Q: What does ML-r2SCAN+rVV10 give for Li2MnSe3 [P2_1/m, No. 11]?
A: The elastic constant C13 is 23 GPa.